Estimates, from a fitted model

For each compound: ML-estimated forbidden gap [eV]; ML-estimated volume per atom [Å³]; ML-estimated relative permittivity
K₀.₉₄Rb₀.₀₆Cl, 8.31 31.7 4.8
TlCu2Pb4Cl5O7, 1.67 19.20 17
Ba3TlFe6SbSe11, 0.74 25.9 17
MgY₂O₄, 5.87 13.37 14
InFe2BiO6, 1.80 12.00 30
B0.08C0.92, 3.65 6.62 6.6
CuTiS₃, 0.69 18.28 25
MnTi₁.₉₇Ni₀.₀₃O₆, 2.05 10.44 42